Properties predicted by machine learning for materials that may not exist (not simulated directly)

With ML-r²SCAN with HSE06 band edges, we obtain for MoNi3/Si(001), with interfacial As (remark: this method failed a lab check) a Schottky barrier height for electrons of 0.5 eV.